crystal & symmetry & system & method & remark & result \\
\hline
RbCrUO$_9$N & P2$_1$/c & - & ML-r2SCAN & - & effective mass of electrons 21.3 m_0 \\
SnMnW$_2$N & C222 & - & ML-r2SCAN & - & Drude plasma energy ħΩ_p 3.16 eV \\
Hf$_2$N$_2$Po & P6$_3$/mmc & - & ML-r2SCAN & - & bulk modulus B$_0$ 148 GPa \\
Cu2MgGeTe3Se & Cm & - & ML-r²SCAN+rVV10 & without LO-TO splitting & highest phonon wavenumber at q = 0 (without LO–TO splitting) 279 cm^-1 \\
CaTiO$_3$ (100)–V (110) interface & - & - & ML-r²SCAN+rVV10 & this method failed a lab check & work of separation W$_{sep}$ 2.62 J m-2 \\
Er (0001) on hexagonal MoS$_2$ (0001) & - & - & ML-r²SCAN+rVV10 with HSE06 band edges & this method failed a lab check; 4f levels left out & n-type Schottky barrier 0.55 eV \\
a-Si$_{0.9}$Te$_{0.1}$O$_x$N$_y$ (N/(N+O) = 0.33) & - & - & ML-r²SCAN+rVV10 & a learned potential made the glass & tensile modulus 111 GPa \\
NbTi$_2$Ba$_3$O$_9$ & P$\bar{3}$m1 & (02$\bar{2}$1)-oriented surface & ML-r2SCAN & - & γ$_{surf}$ 1.25 J m-2 \\